Task: estimate the ML-r²SCAN+U result for lead tantalum oxide (Pb3Ta4O13) (space group Cmc21, orthorhombic).
Answer: hole effective mass m_h* 2.96 mₑ